Tl7VW8O24 in Pm-3m; ML-r2SCAN; shear modulus: 118 GPa
Hf9Ti5In3W2 in Cmcm; ML-r2SCAN; shear modulus: 52 GPa